Approximate values: calculated results with some random noise added.

For the association energy for neutral pair from neutral constituents (energy released on pairing) for the In_Ga-Mn_Ga complex in wurtzite GaN, the approximate hybrid DFT (HSE06) value is 0.29 eV.
The approximate hybrid DFT (HSE06) association energy for neutral pair from neutral constituents (energy released on pairing) for the C_O-F_i complex in bixbyite In2O3 (remark: C_O–F_i(+2) can rearrange into a lower defect; F_i can rearrange into a lower defect) is 2.26 eV.
For a system consisting of the Al_Hf-N_O complex in ordered Hf0.5Zr0.5O2 (Pc, chemically ordered alloy), the approximate hybrid DFT (HSE06) association energy for neutral pair from neutral constituents (energy released on pairing) is about 1.2 eV.
[approximate hybrid DFT (HSE06)] The association energy for neutral pair from neutral constituents (energy released on pairing) for the Si_Ga-Si_Ga complex in hexagonal GaN is -0.69 eV.
Estimated association energy for neutral pair from neutral constituents (energy released on pairing) for the Ag_Cd-Ga_Cd complex in zinc-blende CdTe (approximate hybrid DFT (HSE06)): 2.2 eV.
Approximate hybrid DFT (HSE06) association energy for neutral pair from neutral constituents (energy released on pairing) for In on Ga's site next to In on Ga's site in β-Ga2O3 (C2/m): 0.1 eV.
The short answer is that the approximate hybrid DFT (HSE06) association energy for neutral pair from neutral constituents (energy released on pairing) for interstitial F next to interstitial F in monoclinic ZrO2 (P21/c) (remark: the host may rearrange around F_i–F_i(0); the host may rearrange around F_i(0); F_i can rearrange into a lower defect) is about 1.48 eV.
If approximate hybrid DFT (HSE06) is used for the V_O-V_O complex in Cu2O (Pn-3m), the resulting association energy for neutral pair from neutral constituents (energy released on pairing) is about 0.57 eV.
If approximate hybrid DFT (HSE06) is used for the Sc_Si-Si_C complex in 4H-SiC, the resulting association energy for neutral pair from neutral constituents (energy released on pairing) is 0.83 eV.
According to approximate hybrid DFT (HSE06), the association energy for neutral pair from neutral constituents (energy released on pairing) for the F_O-Mg_Ga complex in monoclinic Ga2O3 equals about 4.0 eV.
The approximate hybrid DFT (HSE06) number for the association energy for neutral pair from neutral constituents (energy released on pairing) of the N_C-V_Si complex in 4H-SiC (remark: N_C–v_Si can rearrange into a lower defect; v_Si can rearrange into a lower defect) is 3.7 eV.
What does approximate hybrid DFT (HSE06) give for the association energy for neutral pair from neutral constituents (energy released on pairing) of the N_O-Li_i complex in alpha-quartz SiO2? about 5.01 eV.
If you need the association energy for neutral pair from neutral constituents (energy released on pairing) for the F_i-H_i complex in alpha-quartz SiO2 (P3_221) (remark: F_i can rearrange into a lower defect), approximate hybrid DFT (HSE06) gives about 6.60 eV.
With approximate hybrid DFT (HSE06), the association energy for neutral pair from neutral constituents (energy released on pairing) for the V_S-V_W complex in 2H-WS2 (P6_3/mmc) is about 2.2 eV.
For the C_As-Li_i complex in cubic GaAs, we find the approximate hybrid DFT (HSE06) association energy for neutral pair from neutral constituents (energy released on pairing) to be about 1.3 eV.
Turning to the Mg_Zn-O_i complex in InGaZnO4 (P2/m, chemically ordered alloy), the approximate hybrid DFT (HSE06) association energy for neutral pair from neutral constituents (energy released on pairing) amounts to 0.41 eV.
Approximate hybrid DFT (HSE06) association energy for neutral pair from neutral constituents (energy released on pairing) for the Cd_Ga-F_i complex in wurtzite GaN (remark: Cd_Ga–F_i can rearrange into a lower defect; F_i can rearrange into a lower defect): 0.74 eV.
The short answer is that the approximate hybrid DFT (HSE06) association energy for neutral pair from neutral constituents (energy released on pairing) for Ge on Zr's site next to a vacancy of Zr in monoclinic ZrO2 (P21/c) (remark: the host may rearrange around Ge_Zr–v_Zr(0); the host may rearrange around v_Zr(0); v_Zr can rearrange into a lower defect) is 1.00 eV.
